Surrogate-model predictions for possibly hypothetical materials (not first-principles results):

According to ML-r²SCAN+rVV10, Ge/Sn site exchange in rhombohedral ordered Sn$_{0.75}$Ge$_{0.25}$Te [R3m, No. 160] (charge: 0) has an energy cost of swapping two nearby atoms of -0.09 eV.
According to ML-r²SCAN+rVV10, Na/Cs site exchange in tetragonal Bi$_3$ZnNaCs$_6$ [P$\bar{4}$m2, No. 115] (charge: 0) has an energy cost of swapping two nearby atoms of 0.19 eV.